Task: estimate the ML-DFT (r2SCAN) result for a (0 0 1)-oriented surface of CdTi4O9 in #59.
Answer: ionization potential 7.20 eV

Q: What does ML-r²SCAN with hybrid band edges give for Si covered by amorphous La0.7Ca0.3O1.35 (remark: a learned potential made the glass; this method failed a lab check)?
A: The electron barrier is 1.56 eV.

Task: estimate the ML-HSE06 + spin-orbit coupling result for the interface of Ge with GaAs1−xPx (x = 0.4375) (substrate: Si0.6875Ge0.3125(001)) (remark: this method failed a lab check).
Answer: hole barrier from the first layer into the second 0.83 eV

Task: estimate the ML-r²SCAN+rVV10 with HSE06 band edges result for Au(111) on ThO2(110).
Answer: electron barrier 4.31 eV

Q: What does ML-DFT (r2SCAN) give for KMn2W6N9 in #174?
A: The estimated band gap is 0.00 eV.

Q: What does ML-DFT (r2SCAN) give for a (10-11)-oriented surface of GdScWO6 in #150?
A: The ionization potential is 6.78 eV.

Task: estimate the ML-DFT (r2SCAN) result for Pa2Cu2Ni5Te3Ir6 in #194.
Answer: resistivity at 300 K 65 μΩ cm

Task: estimate the ML-RPBE result for a (3 1 -2)-oriented surface of Na3Ce2YS6 in #12.
Answer: adsorption energy of NH by RPBE 0.46 eV